ML-DFT-HSE06 predicts that Al at the Si position in Be2Si2SbAs3 in C2 (remark: further charges may be stable) has a (-/0) CTL above the VBM of 0.03 eV. ML-r2SCAN+rVV10 with HSE06 band edges predicts that a Ba-site vacancy in Ba2MgAl2As4 (barium magnesium aluminum arsenide) in C2/m (remark: further charges may be stable) has a (-/0) CTL above the VBM of 0.01 eV. ML-PBE0 gives Ag at the Hf position in hafnium(IV) oxide in P21/c (remark: further charges may be stable) a (-/0) CTL above the VBM of 1.46 eV. ML-r2SCAN+rVV10 with HSE06 band edges gives N at the S position in bismuth tetrathiophosphate in P-1 (remark: further charges may be stable) a (-/0) CTL above the VBM of 0.56 eV. ML-r2SCAN with HSE06 band edges gives Be on Al's site in AlF3 in R-3c (remark: further charges may be stable) a (-/0) CTL above the VBM of 3.69 eV. ML-DFT-HSE06 gives an Ir-site vacancy in BaIrAgH6 (barium iridium silver hydride) in F-43m (remark: further charges may be stable) a (-/0) CTL above the VBM of 2.63 eV. ML-r2SCAN with HSE06 band edges predicts that N at the O position in Rb4Na8Mg3W3O18 in P-1 (remark: further charges may be stable) has a (-/0) CTL above the VBM of 2.07 eV. ML-r2SCAN with HSE06 band edges predicts that Mg at the Al position in Al2Sn(BO3)2F2 in I41/amd (remark: further charges may be stable) has a (-/0) CTL above the VBM of 1.57 eV. ML-r2SCAN with HSE06 band edges gives interstitial F in MgInF5 in C2221 (remark: further charges may be stable) a (-/0) CTL above the VBM of 2.88 eV. ML-r2SCAN with HSE06 band edges gives Zn on Al's site in AlTi3N5 in Cm (remark: further charges may be stable) a (-/0) CTL above the VBM of 0.05 eV. ML-DFT-r2SCAN predicts that Al at the Si position in Si2As2O in Cmc21 (remark: further charges may be stable) has a (-/0) CTL above the VBM of 0.27 eV. ML-r2SCAN with HSE06 band edges predicts that vanadium at the Mg position in L-Mg2NF (remark: further charges may be stable) has a (-/0) CTL above the VBM of 3.60 eV. ML-r2SCAN+rVV10 with HSE06 band edges gives an Ag-site vacancy in Ag2GaTlTe4 (silver gallium thallium telluride) in I-4 (remark: further charges may be stable) a (-/0) CTL above the VBM of 0.04 eV. ML-r2SCAN with HSE06 band edges gives C at the N position in Ca3UN4 (calcium uranium nitride) in P2/c (remark: further charges may be stable) a (-/0) CTL above the VBM of 1.19 eV. ML-r2SCAN with HSE06 band edges gives Cu on N's site in SrCa4Cu2N4 in P4/ncc (remark: further charges may be stable) a (-/0) CTL above the VBM of 1.16 eV. ML-DFT-HSE06 gives antisite S on the Sb sublattice in K2PrSbTe2S2 in P1 (remark: further charges may be stable; 4f levels left out) a (-/0) CTL above the VBM of 0.53 eV.